Learned estimates of DFT results for real and hypothetical materials (not simulated directly):

Compound & Symmetry & Method & Result \\
\hline
Zr24Cr9Co3Si2 & R3m & ML-DFT (r2SCAN) & compression modulus 99 GPa \\
a-Ga$_{0.14}$Ge$_{0.1}$As$_{0.18}$S$_{0.58}$ & - & an ML model of a learned potential & mass per unit volume 3.1 g/cc \\